Formula & Method & Remark & Result \\
\hline
crystalline MoAlN2 on top of a-HfO2, interfacial oxygen 4.5 nm⁻² & ML-DFT-r2SCAN & a learned potential made the glass & unrelaxed W_sep 4.55 J m⁻² \\
1L-MoSi2N4/Ti2CCl2 & ML-r²SCAN+rVV10 & - & unrelaxed work of adhesion 0.29 J m⁻² \\
1L-SnS2/Cu(100) & ML-r²SCAN+rVV10 & - & unrelaxed work of adhesion 3.89 J m⁻² \\
junction between Al0.0625Ga0.9375As0.0625Sb0.9375 and In0.1875Al0.8125P0.0625Sb0.9375, pseudomorphic on GaSb(110) & ML-HSE06 + SOC & this method failed a lab check & hole barrier from Al0.0625Ga0.9375As0.0625Sb0.9375 into In0.1875Al0.8125P0.0625Sb0.9375 0.28 eV \\